Estimates for ideal, clean interfaces

- film of cubic lutetium monosulfide (100) on rhombohedral magnesium cyanamide (01-12): estimated r2SCAN+rVV10 (remark: this method failed a lab check: work of separation) work per unit area to separate the interface into two free surfaces 0.71 J m⁻²
- film of γ′-Cu3Al(001) on rhombohedral HgIn(01-12): estimated r2SCAN+rVV10 work per unit area to separate the interface into two free surfaces 1.84 J m⁻²
- film of fcc gold(100) on NaCl-type ThGe(100): estimated r2SCAN+rVV10 work per unit area to separate the interface into two free surfaces 2.42 J m⁻²
- film of cubic LaMg2(110) on rhombohedral RbHoO2(0001): estimated r2SCAN+rVV10 (remark: this method failed a lab check: work of separation) work per unit area to separate the interface into two free surfaces 0.25 J m⁻²
- film of cubic silicon(100) on monoclinic tantalum pentoxide (110): estimated r2SCAN+rVV10 work per unit area to separate the interface into two free surfaces 1.34 J m⁻²
- film of hexagonal potassium phosphide (0001) on wurtzite-derived Zn2PN3(100): estimated r2SCAN+rVV10 work per unit area to separate the interface into two free surfaces 0.56 J m⁻²
- film of monoclinic Ag2SiS3(001) on trirutile magnesium antimonate (100): estimated r2SCAN+rVV10 work per unit area to separate the interface into two free surfaces 0.54 J m⁻²
- film of B2 TbMg(110) on orthorhombic silicon disulfide (010): estimated r2SCAN+rVV10 (remark: this method failed a lab check: work of separation) work per unit area to separate the interface into two free surfaces 1.45 J m⁻²